Sr$_{2}$ZnN$_{2}$(001) [I4/mmm]/Rb$_{2}$PtS$_{2}$(011) [Immm] stack by ML-r²SCAN+rVV10 (remark: this method failed a lab check) → work per unit area to separate the interface into two free surfaces 0.5 J m⁻²
Pm-3m Ca3BiN(110) on P-62m Pd2Si(10-10) by ML-r²SCAN+rVV10 (remark: this method failed a lab check) → work per unit area to separate the interface into two free surfaces 1.7 J m⁻²
TiN(100) [Fm$\bar{3}$m]/KCuO$_{2}$(010) [Cmcm] stack by ML-r²SCAN+rVV10 (remark: this method failed a lab check) → work per unit area to separate the interface into two free surfaces 0.4 J m⁻²
BeF$_{2}$(10$\bar{1}$0) [P3$_{1}$21]/VB$_{2}$(10$\bar{1}$1) [P6/mmm] stack by ML-r²SCAN+rVV10 (remark: this method failed a lab check) → work per unit area to separate the interface into two free surfaces 1.0 J m⁻²
SrTe(100) [Fm$\bar{3}$m]/Y$_{3}$Al$_{5}$O$_{12}$(110) [Ia$\bar{3}$d] stack by ML-r²SCAN+rVV10 (remark: this method failed a lab check) → work per unit area to separate the interface into two free surfaces 1.1 J m⁻²
P-6m2 WN(10-10) on I41/a NbO2(101) by ML-r²SCAN+rVV10 (remark: this method failed a lab check) → work per unit area to separate the interface into two free surfaces 1.6 J m⁻²
Fm-3m SrCl2(110) on Cmc21 Rb2Se3(110) by ML-r²SCAN+rVV10 (remark: this method failed a lab check) → work per unit area to separate the interface into two free surfaces 0.3 J m⁻²
WB(001) [I4$_{1}$/amd]/Hf$_{3}$Al$_{3}$C$_{5}$(0001) [P6$_{3}$/mmc] stack by ML-r²SCAN+rVV10 (remark: this method failed a lab check) → work per unit area to separate the interface into two free surfaces 3.6 J m⁻²
Al$_{2}$O$_{3}$(01$\bar{1}$2) [R$\bar{3}$c]/TiNiSn(110) [F$\bar{4}$3m] stack by ML-r²SCAN+rVV10 (remark: this method failed a lab check) → work per unit area to separate the interface into two free surfaces 1.5 J m⁻²
Li$_{3}$P(10$\bar{1}$0) [P6$_{3}$/mmc]/ZrO$_{2}$(101) [P4$_{2}$/nmc] stack by ML-r²SCAN+rVV10 (remark: this method failed a lab check) → work per unit area to separate the interface into two free surfaces 0.9 J m⁻²
rhombohedral BaSnF₆ (10-10)/cubic SiC₂N₄ (100), lattice match 2 by ML-r²SCAN+rVV10 (remark: this method failed a lab check) → work per unit area to separate the interface into two free surfaces 1.0 J m⁻²
F-43m ZnSe(110) on Cmm2 V2MoO8(010) by ML-r²SCAN+rVV10 (remark: this method failed a lab check) → work per unit area to separate the interface into two free surfaces 0.7 J m⁻²
PbS(100) [Fm$\bar{3}$m]/Ga$_{2}$S$_{3}$(010) [Cc] stack by ML-r²SCAN+rVV10 (remark: this method failed a lab check) → work per unit area to separate the interface into two free surfaces 0.5 J m⁻²
Pd(100) [Fm$\bar{3}$m]/ZrCoBi(110) [F$\bar{4}$3m] stack by ML-r²SCAN+rVV10 (remark: this method failed a lab check) → work per unit area to separate the interface into two free surfaces 3.8 J m⁻²
SrHfO$_{3}$(010) [Pnma]/ScAl$_{3}$(111) [Pm$\bar{3}$m] stack by ML-r²SCAN+rVV10 (remark: this method failed a lab check) → work per unit area to separate the interface into two free surfaces 1.5 J m⁻²
BaMgF$_{4}$(010) [Cmc2$_{1}$]/MgS(100) [Fm$\bar{3}$m] stack, lattice match 2 by ML-r²SCAN+rVV10 (remark: this method failed a lab check) → work per unit area to separate the interface into two free surfaces 0.5 J m⁻²